These calculated values have been blurred a little, so none is exact

1. cubic AsB (space group F-43m), Be_B-Vac_B: approximate DFT-HSE06 transition level below conduction band (-2/-3) 0.34 eV
2. monoclinic HfO2, In_Hf-Si_Hf: approximate DFT-HSE06 transition level below conduction band (0/-1) 4.81 eV
3. cubic diamond (C), N_C-Vac_C: approximate DFT-HSE06 transition level below conduction band (-1/-2) 0.42 eV
4. alpha-quartz GeO2 (space group P3121), F_O-Y_Ge: approximate DFT-HSE06 transition level below conduction band (0/-2) 0.23 eV